Approximate values from a learned model for possibly hypothetical materials (not simulated directly).

Calculations on Ca₃Rh₂Ag (space group P4/mmm) with ML-r²SCAN yield an elastic tensor component C11 of 97 GPa. With ML-r²SCAN+rVV10 shifted to the HSE06 gap, we obtain for Na₂AlFeCl₈ (space group Pnma) an estimated absorption onset energy minus bandgap of 0.080 eV.